A fitted model's guesses for materials that may not exist (not first-principles results):

Within an ML model of a learned potential, glassy Te₄₄Ge₂₃Si₁₇Se₁₆ is found to have a mass per unit volume of 4.49 g/cm³.

Within ML-r2SCAN, Hf₂CoGa₈ (space group P4/mmm) is found to have a heat of formation of -0.36 eV per atom.

NbZn3 on AlN(0001) was studied in ML-r2SCAN with HSE06 band edges (remark: this method failed a lab check), where its electron barrier height equals 2.60 eV.

Within ML-r2SCAN+U, SrMn(SeO₄)₂ (space group R3̄) is found to have a heat of formation of -1.54 eV per atom.